Estimates for ideal, clean interfaces

ML-estimated r²SCAN+rVV10 predicts that AlSb(111)A [F-43m] with a SrGeTeO6(11-22) [P312] overlayer has a work of separation of 2.2 J/m². ML-estimated r²SCAN+rVV10 predicts that Cs(100) [Im-3m] with a ScRh3(100) [Pm-3m] overlayer has a work of separation of 1.4 J/m². ML-estimated r²SCAN+rVV10 gives Im-3m K(100) on P21/m ZrTe3(001) a work of separation of 1 J/m². ML-estimated r²SCAN+rVV10 gives Pd(100) [Fm-3m] with a PtSi(101) [Pnma] overlayer a work of separation of 3.7 J/m². ML-estimated r²SCAN+rVV10 gives P63/mmc Mg(0001) on R-3m B13C2(0001) a work of separation of 2.5 J/m². ML-estimated r²SCAN+rVV10 predicts that P-3m1 Pr2O2Se(0001) on Fm-3m CaF2(111) has a work of separation of 1.3 J/m². ML-estimated r²SCAN+rVV10 gives ScSe(100) [Fm-3m] with a PtAl(100) [P213] overlayer a work of separation of 1.6 J/m². ML-estimated r²SCAN+rVV10 predicts that Pm-3m HfRu(110) on R-3m RbLaO2(10-14) (remark: this method failed a lab check: work of separation) has a work of separation of 1 J/m². ML-estimated r²SCAN+rVV10 gives LaCuOSe(102) [P4/nmm] with a La2TiO5(100) [Pnma] overlayer a work of separation of 1.5 J/m². ML-estimated r²SCAN+rVV10 predicts that NaScO2(0001) [R-3m] with a TiO2(110) [P42/mnm] overlayer has a work of separation of 0.6 J/m². ML-estimated r²SCAN+rVV10 predicts that Pm-3m NbO(100) on Pnnm CaBr2(010) (remark: this method failed a lab check: work of separation) has a work of separation of 0.9 J/m². ML-estimated r²SCAN+rVV10 predicts that LiOH(001) [P4/nmm] with a V2C(111) [Pbcn] overlayer (remark: this method failed a lab check: work of separation) has a work of separation of 1.1 J/m². ML-estimated r²SCAN+rVV10 predicts that a film of RuAl(110) on ZrO2(001) (baddeleyite structure) (remark: this method failed a lab check: a work of adhesion's change between two substrates) has a work of separation of 1.8 J/m². ML-estimated r²SCAN+rVV10 predicts that P6222 TaGe2(0001) on P63/mmc Ti2AlN(0001) has a work of separation of 5.3 J/m². ML-estimated r²SCAN+rVV10 gives Fm-3m Cu(110) on I-42d CuAlSe2(101) (remark: this method failed a lab check: work of separation) a work of separation of 1.5 J/m². ML-estimated r²SCAN+rVV10 predicts that Ti3Al(10-10) [P63/mmc] with a NiB(010) [Cmcm] overlayer has a work of separation of 3.9 J/m². ML-estimated r²SCAN+rVV10 gives TbZn(111) [Pm-3m] with an AuSn(0001) [P63/mmc] overlayer a work of separation of 3.1 J/m². ML-estimated r²SCAN+rVV10 predicts that Ti3AlC2(0001) [P63/mmc] with a MgPd(100) [Pm-3m] overlayer has a work of separation of 4.1 J/m². ML-estimated r²SCAN+rVV10 gives KI(110) [Fm-3m] with a Cs2TeCl6(110) [Fm-3m] overlayer a work of separation of 0.3 J/m². ML-estimated r²SCAN+rVV10 gives GaBO3(10-11) [R-3c] with an IrO2(100) [P42/mnm] overlayer (remark: this method failed a lab check: work of separation) a work of separation of 1.3 J/m². ML-estimated r²SCAN+rVV10 gives I4/mmm In(101) on Fm-3m ThSe(100) a work of separation of 1.3 J/m². ML-estimated r²SCAN+rVV10 gives a film of Sc(0001) on Y-ended YB2(0001) (aluminium diboride type) (remark: this method has passed no lab check, and failed one on pairs that react) a work of separation of 2.3 J/m². ML-estimated r²SCAN+rVV10 predicts that P42/mnm RuO2(100) on P-62m Pt2Ge(10-10) has a work of separation of 1.7 J/m². ML-estimated r²SCAN+rVV10 predicts that Mg2NF(101) [I41/amd] with a TaB2(0001) [P6/mmm] overlayer (remark: this method failed a lab check: work of separation) has a work of separation of 1.2 J/m².